Machine-learned estimates follow: all values approximate what the named method would give, and none is a calculation or measurement. Some random noise has been added.

ML-predicted r2SCAN | an extra W atom between lattice sites where Mo3Si meets Ge(111) (remark: an idealized interface) | interfacial dopant segregation energy | -4.1 eV
If you need the segregation energy (dopant energy at the best interface site minus that inside the semiconductor) for the Rh2Ge (Co2Si type)/Ge(111) interface with As substituting for Ge (remark: an idealized interface), ML-predicted r2SCAN gives -1.0 eV.
The predicted segregation energy (dopant energy at the best interface site minus that inside the semiconductor) for Se occupying one Si site at the Li/SiGe(110) interface (remark: an idealized interface), using ML-predicted r2SCAN, is -2.0 eV.
Within ML-predicted r2SCAN, the segregation energy per atom (most stable interface position minus a position inside the semiconductor) for an interstitial Au atom placed at the Cd-on-Si(110) interface (remark: an idealized interface) comes to about -3.0 eV.
Entry for an interface between K and Si(001) containing interstitial Cr (remark: an idealized interface): ML-predicted r2SCAN interface segregation energy = about -1.6 eV.
For Hf on Si(110) with an interstitial Na atom at the interface (remark: an idealized interface), ML-predicted r2SCAN gives the segregation energy (best interface site versus semiconductor bulk, negative values favour pile-up) as -1.3 eV.
The value we adopt for the ML-predicted r2SCAN bulk-to-interface segregation energy of an interface between NbGe2 and SiGe(110) containing C on the Si sublattice (remark: an idealized interface) is -0.67 eV.
At the ML-predicted r2SCAN level, the interface segregation energy (lowest-energy interface site minus semiconductor bulk site) for interstitial Al at the interface of Si(001) with an overlayer of Mo3Ge (remark: an idealized interface) is -3.0 eV.
If you need the minimum segregation energy (interface minus semiconductor interior, at the most favourable site) for an interstitial Sc atom at the Si(001) face beneath a layer of amorphous Ba0.8La0.2O1.1 (remark: an idealized interface; a learned potential made the glass), ML-predicted r2SCAN gives -1.4 eV.
